# Properties predicted by machine learning for possibly hypothetical materials

formula  symmetry  system  theory  result
monoclinic O9 Si4 Zn1  P2/c, no. 13  -  ML-DFT-r2SCAN  estimated band gap 5.2 eV
a-Ge₃₅Si₂₄Te₁₇Se₂₄  -  -  an ML model of a learned potential  density 4.3 g/cm³
orthorhombic Ac2 Be1 Cd3 Se11 Si2  P2₁2₁2₁, no. 19  -  ML-DFT-r2SCAN  formation energy from the elements -1.1 eV per atom
tetragonal Ac2 Al1 Rb1 S5  I4/mcm, no. 140  temperature: 300  ML-r2SCAN+rVV10  r2SCAN-BTE orientationally averaged lattice thermal conductivity at 300 K in the isotopically pure limit 1.3 W/(m K)